A machine-learned model estimated all of the following values to approximate the stated functional; they are not calculations or measurements. Some random noise has been added.

The table lists the estimated r2SCAN relaxed separation energy per unit area for the interface between CuZn(110) and GaN(10$\bar{1}$0) containing boron at a coverage of 0.38 ML (remark: not checked against measurements) as 2.1 J/m².
Evaluating the work of separation after relaxation for the Ce(111)/C54-structured TiSi$_{2}$(111) interface with an amount of chlorine equivalent to 0.86 ML (remark: this method has passed no lab check, and failed one on pairs that react) with estimated r²SCAN+rVV10 gives 1.3 J/m².
The estimated r²SCAN+rVV10 result for the relaxed work of separation (impurity left on the energetically preferred surface) of TiN(001) deposited over manganese at an areal density of 3.1 nm^-2 on corundum-structured Al$_{2}$O$_{3}$(0001) (remark: this method failed a lab check: a work of adhesion's change between two substrates) is about 1.5 J/m².
Turning to the W(110)/Hf-terminated SrHfO$_{3}$(101) boundary decorated with boron at an areal density of 10.5 nm^-2 (remark: not checked against measurements), the estimated r2SCAN work of separation amounts to about 1.05 J/m².
Within estimated r²SCAN+rVV10, the interfacial work of separation (both surfaces relaxed, impurity retained by the one that binds it more strongly) for an overlayer of Sn(100) on B-terminated ScB$_{2}$(0001) with 12.6 sulfur atoms per square nanometre at the buried interface (remark: this method has passed no lab check, and failed one on pairs that react) comes to about 0.64 J/m².
The relaxed film-substrate work of separation for the Ga(010)/NiSi$_{2}$(110) stack with 4.9e14 atoms/cm² of chlorine between the layers (remark: this method has passed no lab check, and failed one on pairs that react), according to estimated r²SCAN+rVV10, is about 0.6 J/m².
According to estimated r2SCAN, the interfacial work of separation for Au(111) on MoC(10$\bar{1}$0) with carbon at an areal density of 8.9 nm^-2 trapped beneath the film (remark: not checked against measurements) equals 0.15 J/m².
Method: estimated r²SCAN+rVV10; property: work of separation after relaxation; structure: the interface between Cr(110) and ZrN(110) containing nitrogen at 2.3 atoms per nm² (remark: this method has passed no lab check, and failed one on pairs that react); value: 3.8 J/m².
Estimated r²SCAN+rVV10 predicts the work of separation after relaxation for the interface between Ru(0001) and tetragonal zirconia-structured HfO$_{2}$(001) containing sulfur at a dose of 9.2e14 cm^-2 (remark: this method failed a lab check: a work of adhesion's change between two substrates) to be 0.4 J/m².
This section concerns Al(001) in contact with HfSi$_{2}$(111) across an interface containing 3.9e14 chlorine atoms per square centimetre (remark: not checked against measurements), whose work of separation in estimated r2SCAN is 0.5 J/m².
For the Pb(001)/TaN-terminated ε-TaN-structured TaN(11$\bar{2}$1) stack with hydrogen at 14.3 atoms per nm² between the layers (remark: not checked against measurements), the relaxed work of adhesion expected from estimated r2SCAN is about 0.15 J/m².
Next is the Cr(110)-on-Sn-terminated Zr$_{2}$SnC(0001) interface carrying 3/4 ML of carbon (remark: not checked against measurements), where estimated r2SCAN puts the interfacial work of separation (both surfaces relaxed, impurity retained by the one that binds it more strongly) at 1.63 J/m².
Checked the estimated r²SCAN+rVV10 relaxed work of adhesion for tetragonal zirconia-structured ZrO$_{2}$(101) coated with Co(0001), with nitrogen at a dose of 4.4e14 cm^-2 at the boundary (remark: this method failed a lab check: a work of adhesion's change between two substrates) and got 1.18 J/m².
In the case of the Ag(111)/TaN-terminated Ta$_{2}$N($\bar{1}$2$\bar{1}$1) interface with fluorine impurities at 1.1e15 cm⁻² (remark: this method has passed no lab check, and failed one on pairs that react), the relaxed work of adhesion from estimated r²SCAN+rVV10 is 0.6 J/m².
We report the estimated r2SCAN relaxed adhesion energy (work per area to split the interface, minimized over which surface keeps the impurity) for Nb(110) bonded to Ti$_{2}$N(111) with 2.3 carbon atoms per square nanometre in between (remark: not checked against measurements) as about 3.50 J/m².
We consider an interface holding chlorine at an areal density of 8.0 nm^-2 between Au(111) and baddeleyite-structured HfO$_{2}$($\bar{1}$11) (remark: this method failed a lab check: a work of adhesion's change between two substrates), for which the estimated r²SCAN+rVV10 work of separation is 0.7 J/m².
System: the Pb(111)/Ti-terminated Ti$_{5}$Si$_{3}$(10$\bar{1}$1) interface with 7.4e14 nitrogen atoms per square centimetre (remark: this method has passed no lab check, and failed one on pairs that react); functional: estimated r²SCAN+rVV10; work of adhesion (energy per area to part the interface into relaxed surfaces, leaving the impurity where the energy is lower): 0.99 J/m².
